# Approximate values from a learned model for possibly hypothetical materials

formula & space group & system & theory & remark & result \\
\hline
Cu2 Ru1 S4 (001) & I-42m & from the bulk band edges & ML-r²SCAN+rVV10 & - & ionization energy 5.53 eV \\
As3 Sn1 Te4 (100) & P4/mmm & - & an ML model of the study of adsorption in HSE06 (starting from r²SCAN's structures) & - & adsorption energy of CO by HSE06 -0.07 eV \\
Sc2Ni3Si & P63/mmc & - & ML-DFT-PBEsol & - & energy of formation -0.76 eV/atom \\
bilayer TaRuS4 & - & - & ML-r²SCAN+rVV10 & this method failed a lab check & work of separation 0.364 J/m² \\